Estimates, from a fitted model

Each compound, then its ML-estimated a-axis length [Å]
Yb2Zr2O7 (Fd-3m), 10.16
Ni2MnSn0.52Sb0.48 (Fm-3m), 6.292
Ba2MgAg2(SeO)2 (I4/mmm), 4.285
Sr2EuFe3O8 (Pn-3m), 4.634
LiCdSb (P6_3mc), 5.591
Sr2GaPO6 (I4/m), 6.033
LaPd2 (Fd-3m), 7.91
Mo2Au (I4/mcm), 3.753
Al0.114In2.72Ga0.006O4 (Fd-3m), 10.58
Cu2F6Mo (P4_2/mnm), 4.806
BaK4Sn3Se9 (R3), 10.51
Mn3Cu0.4Rh0.6N0.87 (Pm-3m), 3.879
CrSeAs (I4/mmm), 4.373
KNiFeF6 (Fd-3m), 9.54
Zn7Se2 (P6_3/mmc), 4.779
SrLi12B5.99Cu0.01 (R-3m), 6.75